Output of a DFT surrogate for real and hypothetical materials (not calculations)

When monoclinic Al2TiN2 (space group #12) is calculated with ML-DFT-PBEsol, the bulk modulus is 173 GPa. When orthorhombic LiCuAl2S4 (space group #36) is calculated with ML-r2SCAN, quasi-harmonic to first order, the mean linear thermal expansion at 300 K by r2SCAN is 9.3 10⁻⁶/K. When a-(B2O3)0.178(MgO)0.342(SiO2)0.342(P2O5)0.138 is calculated with ML-DFT-r2SCAN (remark: a learned potential made the glass), the static dielectric constant is 5.03. We ran ML-DFT-HSE06 on triclinic Sr3In6Ge2O16 (space group #1) and found that its predicted band gap is 3.19 eV. We ran ML-r2SCAN+rVV10 with HSE06 band edges on the Y(0001)/ZrSe2 monolayer contact (remark: this method failed a lab check) and found that its electron barrier is 0.27 eV. We ran an ML model of a learned potential on a-(Nb2O5)0.562(SiO2)0.359(TiO2)0.078 and found that its density is 3.90 g/cm³. We ran ML-DFT-HSE06 on monoclinic C10H15NO2S (space group #4) and found that its electronic permittivity is 2.60. We ran ML-DFT-r2SCAN on the (0001) surface plane of hexagonal KScTe2 (space group #194) and found that its surface energy is 0.45 J/m2. When the Cd(10-10)/ZrNCl monolayer contact is calculated with ML-r2SCAN+rVV10, the unrelaxed work of separation is 0.29 J/m². When orthorhombic Ni2Au (space group #62) is calculated with ML-DFT-r2SCAN, the predicted band gap is 0.00 eV. When the Cu(110)/SnSe monolayer contact is calculated with ML-r2SCAN+rVV10 with HSE06 band edges (remark: this method failed a lab check), the electron barrier is 0.56 eV. When the (10-14) surface of HfZrN2 (space group R-3m) is calculated with an ML model of the study of adsorption in HSE06 (starting from r2SCAN's structures), the adsorption energy of OH by HSE06 is -1.61 eV. We ran ML-r2SCAN with HSE06 band edges on a rubidium-on-magnesium antisite (RbMg) in tetragonal Rb3Mg2F7 (space group #139) (remark: further charges may be stable) and found that its transition level above valence band (0/-1) is 2.96 eV. When the (101) surface plane of tetragonal CAuGa (space group #129) is calculated with ML-DFT-r2SCAN, the work function is 4.78 eV. When Ag on Al's site in CdAl2Te4 (space group I-4) (in the growth that favours it most) is calculated with ML-r2SCAN+rVV10 with HSE06 band edges (remark: further charges may be stable), the formation energy with Fermi level in mid gap is 0.76 eV. We ran ML-DFT-r2SCAN on the (101) surface plane of orthorhombic Mg2BeO3 (space group #62) (from the bulk band edges) and found that its ionization potential is 5.40 eV. When BaCaCuO3 (space group C2/m) (at 300 K) is calculated with ML-DFT-r2SCAN, the isotopically pure lattice thermal conductivity is 4.7 W/(m K). We ran ML-r2SCAN with HSE06's shift on a-Zn0.75Al0.18B0.07O1.01N0.08 (remark: a learned potential made the glass; this method failed a lab check) and found that its predicted Tauc gap is 2.73 eV. We ran ML-DFT-r2SCAN on the (0001) surface plane of trigonal Ti3Sb (space group #149) and found that its work function is 3.81 eV. When amorphous Si77Sc19Ta4 oxynitride with 27% N is calculated with ML-DFT-r2SCAN (remark: a learned potential made the glass), the predicted gap with tail states is 3.16 eV. We ran ML-DFT-r2SCAN on amorphous Al71Mg23Hf6 oxide (remark: a learned potential made the glass) and found that its static dielectric constant is 9.4. We ran ML-r2SCAN+rVV10 on a neutral tellurium vacancy defect (VTe) in cubic La3RhTe3 (space group #214) (Te-rich) and found that its formation energy is 4.02 eV. We ran ML-HSE06 + spin-orbit coupling on In0.75Ga0.25As/In0.25Al0.3125Ga0.4375As0.25Sb0.75 on Zn0.4375Mg0.5625Te(110) (remark: this method failed a lab check) and found that its electron barrier from the first layer into the second is 0.94 eV. We ran ML-r2SCAN+rVV10 on the Ni(111)/TiS3 monolayer contact and found that its unrelaxed work of separation is 2.31 J/m². When monoclinic BeB4S7 (space group #5) is calculated with ML-DFT-r2SCAN, the formation energy is -0.60 eV/atom. We ran ML-r2SCAN with HSE06's shift on a-Al0.72Zr0.18Si0.1O1.47N0.11 (remark: a learned potential made the glass; this method failed a lab check) and found that its predicted Tauc gap is 5.01 eV. We ran ML-DFT-HSE06 on monoclinic K8Al2O7 (space group #14) (remark: without LO-TO splitting) and found that its highest zone-center phonon is 786 cm-1. We ran ML-r2SCAN+rVV10 on monolayer WS2 on Ag(110) and found that its unrelaxed work of separation is 0.70 J/m². We ran ML-r2SCAN+rVV10 on monoclinic PtBi4 (space group #15) and found that its plasma frequency is 3.51 eV. We ran ML-r2SCAN+U on monoclinic Fe2C2N3O3F5 (space group #15) (remark: without LO-TO splitting) and found that its highest zone-center phonon is 2203 cm-1. When rhombohedral LiPaCTe (space group #166) is calculated with ML-DFT-r2SCAN, the formation energy is -0.79 eV/atom. We ran ML-DFT-r2SCAN on crystalline Zr3HfN4/ZrO2, with 2 O/nm² at the interface (remark: a learned potential made the glass; this method failed a lab check) and found that its effective work function is 3.57 eV.